# Approximate values from a learned model for materials that may not exist

When I41md NbAs(001) on Fm-3m NaH(100) is calculated with ML-r2SCAN+rVV10 (remark: this method failed a lab check), the work of separation W$_{sep}$ is 1.16 J/m^2.
We ran ML-r2SCAN meta-GGA on CaLaAlO$_4$ (Cmcm, #63) and found that its static dielectric constant is 25.1.
When CsBaVF$_6$ (Imma, #74) is calculated with ML-r2SCAN+U, the bulk elastic modulus is 43.3 GPa.
We ran ML-HSE06 hybrid DFT on Rb2Mn3Te4 (C2/m) and found that its electronic dielectric constant is 5.11.